Formula & Theory & Areal energy density of the interface [J m-2] \\
\hline
YIn on c-BN(110) & ML-DFT (r2SCAN) & 2.37 \\
ScPt on BeTe(001) & ML-DFT (r2SCAN) & 0.28 \\
film of YIn$_3$ on BP (110) & ML-DFT (r2SCAN) & 1.22 \\
film of NbIr on β-Ga$_2$O$_3$ (001) & ML-DFT (r2SCAN) & 0.40 \\